ML-r2SCAN+rVV10 predicts that NaSrYBr6 (Cm) has an electron band mass of 2.50 mₑ.
ML-r2SCAN+U predicts that ScNpO4 (I41/amd) has a predicted band gap of 1.15 eV.
ML-r2SCAN with hybrid band edges gives SiGe covered by LaN (remark: a learned potential made the glass; this method failed a lab check) a conduction band offset (LaN relative to SiGe) of 0.46 eV.
ML-r2SCAN+rVV10 with HSE06 band edges predicts that monolayer antimonene on V(110) (remark: this method failed a lab check) has an n-type barrier height of 0.79 eV.
an ML model of a dielectric-dependent hybrid + SOC predicts that the β-(AlxGa1−x)2O3 (x = 0.375)–β-AlxIn1−xGaO3 (x = 0.5) heterointerface, (010) orientation, at the in-plane lattice constant of β-Al1.5In0.5O3 (remark: this method failed a lab check) has a conduction band offset (β-Al0.5In0.5GaO3 relative to β-Al0.75Ga1.25O3) of -0.90 eV.
ML-r2SCAN meta-GGA predicts that a (10-10) slab of S2Ti3Sb3 (P63/mcm) has an electron work function of 4.51 eV.
ML-r2SCAN meta-GGA predicts that a neutral magnesium vacancy in Mg2HfTe3 (C2/m) (Mg-rich) has a ΔEf of 0.09 eV.
ML-RPBE gives a (112) slab of Co3ScN (I41md) a RPBE adsorption energy of N of -0.95 eV.